# Values estimated by a neural network for known or invented materials

## Zr2BeAl3 (R-3m)
ML-r2SCAN results
ratio of bulk to shear moduli (K/G): 1.161

## SrLaCu5Pb2 (Cmmm)
ML-r2SCAN results
ratio of bulk to shear moduli (K/G): 2.71

## IrIn6Sb2 (P-62m)
ML-r²SCAN+rVV10 results
ratio of bulk to shear moduli (K/G): 4.32

## La3Pd4O2 (C2/m)
ML-r2SCAN results
ratio of bulk to shear moduli (K/G): 3.88

## CaDy2Nb3Mo2O5 (C2)
ML-r2SCAN results
ratio of bulk to shear moduli (K/G): 1.96

## TiVAl4 (P4/mmm)
ML-r2SCAN results
ratio of bulk to shear moduli (K/G): 1.39

## Fr3Rb9Fe8I9Cl27 (Pca21)
ML-r²SCAN+U+rVV10 results
ratio of bulk to shear moduli (K/G): 2.25

## Ti14CoCu7Mo8Os2 (P4/mmm)
ML-r2SCAN results
ratio of bulk to shear moduli (K/G): 2.79

## Zn3Al2 (R-3m)
ML-r2SCAN results
ratio of bulk to shear moduli (K/G): 2.77

## MgIrF6 (R-3)
ML-r2SCAN results
ratio of bulk to shear moduli (K/G): 1.204

## Pt3Ag2Au (P-3m1)
ML-r2SCAN results
ratio of bulk to shear moduli (K/G): 3.55

## Pt2TaRh3 (P-1)
ML-r2SCAN results
ratio of bulk to shear moduli (K/G): 2.40

## Ca5Rh6Ga (Immm)
ML-r2SCAN results
ratio of bulk to shear moduli (K/G): 2.42

## NbV12 (Im-3)
ML-r2SCAN results
ratio of bulk to shear moduli (K/G): 4.15

## SrRh2Ag2 (C2/m)
ML-r2SCAN results
ratio of bulk to shear moduli (K/G): 2.70

## Sc3Sb5O12 (P-1)
ML-r2SCAN results
ratio of bulk to shear moduli (K/G): 1.45

## MgAl8 (I4/mmm)
ML-r2SCAN results
ratio of bulk to shear moduli (K/G): 2.01

## SrMg5In7 (Imm2)
ML-r2SCAN results
ratio of bulk to shear moduli (K/G): 2.38

## K3Ba2NpO6 (C2/m)
ML-r2SCAN results
ratio of bulk to shear moduli (K/G): 1.93

## NaZnSb (P63/mmc)
ML-r2SCAN results
ratio of bulk to shear moduli (K/G): 1.53

## V7B16Mo16Pt (C2/m)
ML-r2SCAN results
ratio of bulk to shear moduli (K/G): 1.65

## Sr2Ca3Ti3Zn4Ir (R-3m)
ML-r2SCAN results
ratio of bulk to shear moduli (K/G): 2.13

## Ta4Sb (Imma)
ML-r2SCAN results
ratio of bulk to shear moduli (K/G): 3.06

## Ba3Pd2O6 (I4/mmm)
ML-r2SCAN results
ratio of bulk to shear moduli (K/G): 2.19